Properties predicted by machine learning for known or invented materials (not simulated directly):

ML-r²SCAN+rVV10 run on amorphous Al47Fe39Si14 oxide (remark: a learned potential made the glass) finished: tensile modulus = 115 GPa
ML-r2SCAN run on AsNi2Ir3 (space group No. 191) finished: estimated energy band gap = 0.00 eV
ML-r²SCAN with HSE06 band edges run on SrAgTeF (space group No. 129), N-on-Te substitution (NTe) (remark: further charges may be stable) finished: acceptor level (-1/0) above E_v = 0.74 eV
ML-r²SCAN+rVV10 run on AuIn2 (111)/InSe monolayer junction finished: work of separation without relaxation = 0.34 J m⁻²
ML-r2SCAN run on Mn2Fe3Al3(1 0 0) slab (space group No. 71) finished: r2SCAN-calculated adsorption energy E_ads for OOH = 2.54 eV
ML-r2SCAN run on Pd4Sn (space group No. 198) finished: estimated energy band gap = 0.00 eV
ML-r2SCAN run on Cu2CdTiS4 (space group No. 111), temperature: 300 finished: isotopically pure average lattice thermal conductivity at 300 K (r2SCAN, BTE) = 3.4 W/m-K
ML-HSE06 run on Gd2YGaO6 (space group P21/c) (remark: without LO-TO splitting) finished: top zone-centre optical mode = 649 1/cm
ML-r²SCAN+rVV10 run on RbLa7Al4Si4As2Te2 (space group No. 166) finished: shear modulus = 38.1 GPa
ML-r²SCAN+rVV10 with HSE06 band edges run on CdZn2S3 (space group No. 9), H interstitial defect (H(i)), at the allowed chemical potentials that minimize its formation energy (remark: further charges may be stable) finished: defect formation energy E^f for a mid-gap Fermi level = 1.71 eV
ML-HSE06 run on K6MgBr2Cl6 (space group P-1) finished: estimated energy band gap = 5.90 eV
ML-r²SCAN+rVV10 run on C5H11Cl3GaN (space group No. 2) finished: effective mass of holes = 8.1 m_e